Compound & Space group & Method & Hole effective mass [m₀] \\
\hline
Cs2Zn3SiAs4 & P21/c & ML-r2SCAN+rVV10 & 0.63 \\
Zr18MnV4O48 & Imm2 & ML-r2SCAN+U & 6.9 \\
C4H17MnN3O10S & P-1 & ML-r2SCAN & 24.3 \\
MgZnSnO4 & P4122 & ML-r2SCAN+rVV10 & 2.97 \\